Learned estimates of DFT results for possibly hypothetical materials (not first-principles results).

At the ML-r²SCAN+rVV10 with HSE06 band edges level, a Pt(001)/Al2SiO5(101) stack shows an n-SBH of 3.63 eV.